Surrogate-model predictions

Fm-3m Pd(111) on R-3m RbSmSe2(10-11) by ML-estimated r2SCAN+rVV10 (remark: this method failed a lab check: work of separation) -> work of separation 1.09 J/m2
film of tetragonal SrGa₄ (112) on tetragonal GeO₂ (100) by ML-estimated r2SCAN+rVV10 (remark: this method failed a lab check: work of separation) -> work of separation 0.8 J/m2
Im-3m K(100) on I41/amd YSi2(001) by ML-estimated r2SCAN+rVV10 -> work of separation 1.1 J/m2
I4/mmm Pt2Si(100) on Fm-3m MgSe(100) by ML-estimated r2SCAN+rVV10 (remark: this method failed a lab check: work of separation) -> work of separation 0.86 J/m2
film of cubic SrHg (111) on cubic LaMg (100) by ML-estimated r2SCAN+rVV10 -> work of separation 1.49 J/m2
film of fcc Au (111) on rhombohedral PdCoO₂ (011̄5) by ML-estimated r2SCAN+rVV10 -> work of separation 2.1 J/m2
P213 PdGa(111) on Cmcm CaSO4(100) by ML-estimated r2SCAN+rVV10 (remark: this method failed a lab check: work of separation) -> work of separation 0.46 J/m2
film of β-W (110) on CsCl-type HoHg (100) by ML-estimated r2SCAN+rVV10 -> work of separation 3.7 J/m2
film of fcc Au (110) on tetragonal Si₃Ge (112) [diamond structure (110)] by ML-estimated r2SCAN+rVV10 (remark: this method failed a lab check: work of separation) -> work of separation 2.36 J/m2
Ti(0001) on Ti-ended TiB2(0001) (aluminium diboride structure) by ML-estimated r2SCAN+rVV10 (remark: this method has passed no lab check, and failed one on pairs that react) -> work of separation 4.49 J/m2
film of orthorhombic Ir₂Si (010) on hexagonal MgTe (112̄0) by ML-estimated r2SCAN+rVV10 (remark: this method failed a lab check: work of separation) -> work of separation 1.38 J/m2
film of cubic SrS (100) on orthorhombic SrN₆ (001) by ML-estimated r2SCAN+rVV10 -> work of separation 0.36 J/m2
P63/mmc NbSe2(0001) on P-3m1 CaMg2Sb2(0001) by ML-estimated r2SCAN+rVV10 (remark: this method failed a lab check: work of separation) -> work of separation 0.71 J/m2
film of hexagonal Ho (101̄0) on hexagonal MoSe₂ (0001) by ML-estimated r2SCAN+rVV10 (remark: this method failed a lab check: work of separation) -> work of separation 1.46 J/m2
film of MAX-phase V₂GaC (0001) on cubic HfB₁₂ (110) by ML-estimated r2SCAN+rVV10 -> work of separation 5.17 J/m2
P63/mmc Mg(0001) on I4/mmm Sr2ZnN2(110) by ML-estimated r2SCAN+rVV10 (remark: this method failed a lab check: work of separation) -> work of separation 1.02 J/m2
Pm-3n Cr3Si(100) on Fd-3m Pd13Te3(100) by ML-estimated r2SCAN+rVV10 -> work of separation 4.32 J/m2
Fd-3m PrMg2(110) on Fm-3m AcH2(110) by ML-estimated r2SCAN+rVV10 -> work of separation 1.49 J/m2
film of tetragonal Bi₂O₂Se (103) on tetragonal Sm₂O₂Te (101) by ML-estimated r2SCAN+rVV10 -> work of separation 0.94 J/m2
LaInO₃ (001) covered by La (001) by ML-estimated r2SCAN+rVV10 (remark: this method failed a lab check: a work of adhesion's change between two substrates) -> work of separation 3.07 J/m2
film of tetragonal CoPt (101) on CrB-type TaB (111) by ML-estimated r2SCAN+rVV10 -> work of separation 4.38 J/m2
film of orthorhombic YGe (010) on CrB-type NiB (010) by ML-estimated r2SCAN+rVV10 -> work of separation 2.42 J/m2
Fd-3m YNi2(110) on I4/mmm Hf3Te2(001) by ML-estimated r2SCAN+rVV10 -> work of separation 1.62 J/m2
film of anti-ThCr2Si2-type Gd₂BiO₂ (001) on fcc Pt (100) by ML-estimated r2SCAN+rVV10 -> work of separation 4.15 J/m2
film of hexagonal Ti₂InN (0001) on hexagonal SrAg₅ (0001) by ML-estimated r2SCAN+rVV10 -> work of separation 3.05 J/m2
film of trigonal Co₂AlSi₂ (112̄0) on ZrSi2-type HfGe₂ (010) by ML-estimated r2SCAN+rVV10 -> work of separation 2.84 J/m2
Pmmn RuB2(001) on Fm-3m Pt(110) by ML-estimated r2SCAN+rVV10 -> work of separation 3.91 J/m2
film of trigonal CaMg₂Bi₂ (0001) on ilmenite-type CaSnO₃ (0001) by ML-estimated r2SCAN+rVV10 -> work of separation 1 J/m2
Im-3m W(111) on Cmcm Pd3Te2(010) by ML-estimated r2SCAN+rVV10 -> work of separation 3.64 J/m2
film of CrB-type NiB (010) on hcp Lu (101̄0) by ML-estimated r2SCAN+rVV10 -> work of separation 3.75 J/m2
film of monoclinic CuAl (001) on cubic AgBr (100) by ML-estimated r2SCAN+rVV10 (remark: this method failed a lab check: work of separation) -> work of separation 1.35 J/m2
I-42d CuInS2(101) on Pnnm FeAs2(001) by ML-estimated r2SCAN+rVV10 -> work of separation 1.41 J/m2